Predictions of a model fitted to DFT for materials that may not exist

With ML-r2SCAN+rVV10, we obtain for LaH2Br (R-3m, no. 166) an effective mass of holes in the a–b plane of 0.4 m_e.

With ML-r²SCAN, we obtain for Cs2Ge3 (I-4, no. 82) an effective mass of holes in the a–b plane of 2.6 m_e.

With ML-r²SCAN, we obtain for K2BaNb2O7 (I4/mmm) an effective mass of holes in the a–b plane of 2.5 m_e.

With ML-r²SCAN, we obtain for NaTlNiCl6 (P42nm, no. 102) an effective mass of holes in the a–b plane of 5 m_e.

Calculations on InMoSbO6 (P42nm, no. 102) with ML-r²SCAN yield an effective mass of holes in the a–b plane of 6 m_e.

With ML-r2SCAN+rVV10, we obtain for AgTaBr6 (R-3, no. 148) an effective mass of holes in the a–b plane of 1.8 m_e.

Calculations on K2EuBr2Cl2 (I4/mmm, no. 139) with ML-r2SCAN+rVV10 yield an effective mass of holes in the a–b plane of 15 m_e.

Calculations on ReMo2S6 (P-6m2) with ML-r2SCAN+rVV10 yield an effective mass of holes in the a–b plane of 0.8 m_e.

With ML-r²SCAN, we obtain for CaAs2O6 (P-31m) an effective mass of holes in the a–b plane of 7 m_e.

Calculations on RbScGeBr6 (P312, no. 149) with ML-r2SCAN+rVV10 yield an effective mass of holes in the a–b plane of 10 m_e.

With ML-r²SCAN, we obtain for NaNbO3 (R-3, no. 148) an effective mass of holes in the a–b plane of 4 m_e.

Calculations on K2LiScCl6 (R3, no. 146) with ML-r2SCAN+rVV10 yield an effective mass of holes in the a–b plane of 4 m_e.